Estimates for ideal, clean interfaces

cubic YbHg(111) grown on hexagonal WC(10-10) was studied in ML-estimated r2SCAN+rVV10, where its work of separation equals 2.27 J/m².
Within ML-estimated r2SCAN+rVV10, orthorhombic Cu3PSe4(110) grown on hexagonal AlN(10-10) is found to have a work of separation of 0.91 J/m².
Cmcm YSi(010) on I4/mmm WSi2(101) was studied in ML-estimated r2SCAN+rVV10, where its work of separation equals 2.79 J/m².
tetragonal ZnSb2O6(100) grown on cubic Ca3SnO(110) was studied in ML-estimated r2SCAN+rVV10, where its work of separation equals 2.34 J/m².
trigonal PtTe2(0001) grown on hexagonal Zr5Si3(0001) was studied in ML-estimated r2SCAN+rVV10, where its work of separation equals 2.08 J/m².
cubic Al(110) grown on orthorhombic Cu2GeTe3(010) was studied in ML-estimated r2SCAN+rVV10, where its work of separation equals 0.92 J/m².
Within ML-estimated r2SCAN+rVV10, tetragonal NbGa3(101) grown on hexagonal MoTe2(0001) (remark: this method failed a lab check: work of separation) is found to have a work of separation of 0.63 J/m².
tetragonal TaO2(110) grown on orthorhombic TiSi(001) was studied in ML-estimated r2SCAN+rVV10, where its work of separation equals 1.41 J/m².
Within ML-estimated r2SCAN+rVV10, the Si-terminated CoSi(111) (FeSi type)/Ta(110) interface (remark: this method has passed no lab check, and failed one on pairs that react) is found to have a work of separation of 4.75 J/m².
Fm-3m Ni(111) on Fm-3m Al(100) was studied in ML-estimated r2SCAN+rVV10, where its work of separation equals 4.07 J/m².
Within ML-estimated r2SCAN+rVV10, monoclinic NbAs2(20-1) grown on cubic Rh(111) is found to have a work of separation of 3.51 J/m².
Within ML-estimated r2SCAN+rVV10, Pnma Na2S5(110) on F-43m BP(110) is found to have a work of separation of 0.34 J/m².
Within ML-estimated r2SCAN+rVV10, rhombohedral Y2C(0001) grown on cubic InSb(110) (remark: this method failed a lab check: work of separation) is found to have a work of separation of 1.9 J/m².
cubic Co(110) grown on orthorhombic IrSi(010) was studied in ML-estimated r2SCAN+rVV10, where its work of separation equals 3.61 J/m².
Within ML-estimated r2SCAN+rVV10, monoclinic NbTe2(20-1) grown on hexagonal C(0001) is found to have a work of separation of 0.33 J/m².
the OsO2(110) (rutile type)/Sn(100) interface was studied in ML-estimated r2SCAN+rVV10 (remark: this method has passed no lab check, and failed one on pairs that react), where its work of separation equals 1.79 J/m².